A fitted model's guesses for possibly hypothetical materials:

With ML-r2SCAN+rVV10, we obtain for a hexagonal MoS₂ (0001)/Ba₂OTe (001) junction, fit 2 (remark: this method failed a lab check) a work of separation of 0.34 J m⁻².

With ML-r2SCAN+rVV10, we obtain for a TiAl (001)/SiGe (110) junction (remark: this method failed a lab check) a work of separation of 3.92 J m⁻².

Calculations on a LuVO₄ (100)/VTc (111) junction with ML-r2SCAN+rVV10 (remark: this method failed a lab check) yield a work of separation of 2.07 J m⁻².

With ML-r2SCAN+rVV10, we obtain for a Gd₂BiO₂ (101)/Ba₃MgNb₂O₉ (0001) junction (remark: this method failed a lab check) a work of separation of 1.56 J m⁻².

With ML-r2SCAN+rVV10, we obtain for P4/mmm FeNi(101) on R-3m B6O(10-11), fit 2 (remark: this method failed a lab check) a work of separation of 3.82 J m⁻².

Calculations on a SrHCl (001)/ZnGa₂O₄ (111) junction with ML-r2SCAN+rVV10 (remark: this method failed a lab check) yield a work of separation of 0.96 J m⁻².

With ML-r2SCAN+rVV10, we obtain for a Na₂S (111)/CaTe (100) junction (remark: this method failed a lab check) a work of separation of 0.40 J m⁻².

With ML-r2SCAN+rVV10, we obtain for Pnma SrRuO3(010) on Pm-3m ScAl3(111) (remark: this method failed a lab check) a work of separation of 4.21 J m⁻².

With ML-r2SCAN+rVV10, we obtain for P42/mnm GeO2(100) on Fm-3m CoSi2(111), fit 2 (remark: this method failed a lab check) a work of separation of 1.48 J m⁻².

Calculations on a Mo (110)/Nd (0001) junction with ML-r2SCAN+rVV10 (remark: this method failed a lab check) yield a work of separation of 3.21 J m⁻².

Calculations on a LaSe (100)/RuO₂ (100) junction with ML-r2SCAN+rVV10 (remark: this method failed a lab check) yield a work of separation of 3.29 J m⁻².

Calculations on a Nb₃Si₂ (100)/rhombohedral Al₂O₃ (01-12) junction with ML-r2SCAN+rVV10 (remark: this method failed a lab check) yield a work of separation of 1.68 J m⁻².